Compound & Symmetry & System & Functional & Remark & Result \\
\hline
melt-quenched amorphous As$_{29}$Si$_{19}$Te$_{52}$ & - & - & ML-r2SCAN+D3 & a learned potential made the glass & formation energy per atom 0.1 eV per atom \\
GaGeSi$_{2}$N$_{5}$ & Cm, #8 & - & ML-HSE & - & estimated band gap 3.7 eV \\
AgInGeO$_{4}$ & P$\bar{6}$, #174 & Sn$_{\mathrm{In}}$ & ML-DD-RSH-CAM & further charges may be stable & (+1/0) CTL above the VBM 3.3 eV \\
P63mc ZnO(11-20) on P42/m PdS(001) & - & - & ML-r2SCAN+rVV10 & this method failed a lab check & ideal work of separation 1.0 J/m2 \\
Cd$_{2}$SeTe(001)/GdB$_{2}$ interface & - & - & ML-r²SCAN & - & interfacial energy σ -0.3 J/m2 \\
Mg$_{2}$PtIr & Fm$\bar{3}$m, #225 & - & ML-r²SCAN & - & estimated band gap 0.0 eV \\
GdInSe$_{2}$ & R$\bar{3}$m, #166 & V$_{\mathrm{Se}}$ (q = 0), under selenium-rich conditions & ML-r2SCAN+rVV10 & - & E$_{form}$ 4.2 eV \\
Rb$_{3}$BaGe$_{5}$ & Pnma, #62 & - & ML-QSGW & - & estimated band gap 2.0 eV \\